compound  space group  system  method  remark  (+/0) CTL above the VBM [eV]
scheelite-type rubidium periodate  -  interstitial H  ML-HSE  further charges may be stable  2.9
AgIn$_{5}$Se$_{8}$  P-42m  Br incorporated on the Se sublattice  ML-r2SCAN+rVV10 with HSE06 band edges  further charges may be stable  1.1
Cs$_{2}$Ni$_{3}$S$_{4}$  P6$_{3}$/mmc  interstitial H  ML-HSE  further charges may be stable  0.7
ZnWO3I2  Cmcm  W on Zn's site  ML-DD-RSH-CAM  further charges may be stable  1.8
Fr4H3F  Pm-3m  F vacancy  ML-DD-RSH-CAM  further charges may be stable  3.1
Sr$_{2}$ScInSe$_{5}$  Cmc2$_{1}$  Au incorporated on the Sr sublattice  ML-r2SCAN with HSE06 band edges  further charges may be stable  0.4
K$_{2}$TeOF$_{4}$  C2/c  vacancy on the K sublattice  ML-HSE  further charges may be stable  0.7
Cu$_{2}$P$_{2}$O$_{7}$ (copper pyrophosphate)  P2$_{1}$/m  O self-interstitial  ML-HSE  further charges may be stable  0.9
Li2CdGeS4  Pmn21  Ge on Li's site  ML-HSE  further charges may be stable  2.7
Sc6SO12  R-3  Sc vacancy  ML-HSE  further charges may be stable  1.3
ordered Mg$_{0.5}$Cd$_{0.5}$O  Cm  interstitial H  ML-r2SCAN with HSE06 band edges  further charges may be stable  2.4
Mg$_{2}$Ge$_{3}$O$_{8}$  C2/m  Mn incorporated on the Mg sublattice  ML-DD-RSH-CAM  further charges may be stable  3.2
CsSe3S3  P-1  P on S's site  ML-DD-RSH-CAM  further charges may be stable  0.7
BaGe$_{2}$O$_{4}$  R-3  F incorporated on the O sublattice  ML-HSE  further charges may be stable  2.6
SrZrN$_{2}$  R-3m  Zr self-interstitial  ML-HSE  further charges may be stable  1.1
KNbS$_{3}$  P2$_{1}$/c  Br incorporated on the S sublattice  ML-HSE  further charges may be stable  1.3
Al$_{4}$C$_{2}$SeS  I-4  F incorporated on the S sublattice  ML-r2SCAN with HSE06 band edges  further charges may be stable  2.2
CaMg3GeN4  I41/a  Fe on Mg's site  ML-r2SCAN with HSE06 band edges  further charges may be stable  2.1
AlP (aluminum phosphide)  F-43m  Se incorporated on the P sublattice  ML-HSE  further charges may be stable  2.3
Sr$_{2}$HfO$_{4}$  I4/mmm  Sm incorporated on the Sr sublattice  ML-r2SCAN with HSE06 band edges  further charges may be stable; 4f levels left out  5.1
RbKPt$_{2}$O$_{4}$  Amm2  vacancy on the O sublattice  ML-DD-RSH-CAM  further charges may be stable  0.9
MgCd$_{2}$P$_{2}$  P-3m1  Ni incorporated on the P sublattice  ML-HSE  further charges may be stable  0.3
BaTe2  C2/c  As on Te's site  ML-HSE  further charges may be stable  0.1
huntite (CaMg$_{3}$(CO$_{3}$)$_{4}$)  -  F incorporated on the O sublattice  ML-HSE  further charges may be stable  4.0